compound; space group; system; method; γ_surf [J/m²]
TcGa2Sn (31-2); P2_1/c, No. 14; -; ML-r²SCAN; 1.25
BaMo4(PO4)6 (100); I4mm, No. 107; -; ML-r²SCAN; 0.84
Bi6VO8(PO4)2 (010); C2, No. 5; -; ML-r²SCAN; 0.59
CsAgTe; Pnma; (001) surface; ML-r²SCAN; 0.16
Hf2Mg3Be3Mo4N12 (10-14); R3m, No. 160; -; ML-PBEsol; 2.36
GaTi2O6; P-31m; (11-22) surface; ML-r2SCAN+U+rVV10; 0.88
TiO2 (0001); P3_121, No. 152; -; ML-r²SCAN; 0.83
In7Ga7Si4P14 (31-2); C2/m, No. 12; -; ML-r²SCAN; 0.73